Machine-learning estimates, not calculations

wurtzite AlN, C on Al's site next to Ti on Al's site
functional: surrogate HSE06
binding energy, neutral complex from neutral partners: 1.16 eV